1. R-3 MgTiO3(01-12) on Fm-3m SrO(100): ML-r2SCAN+rVV10 with HSE06 band edges Ev(MgTiO3) - Ev(SrO) -0.55 eV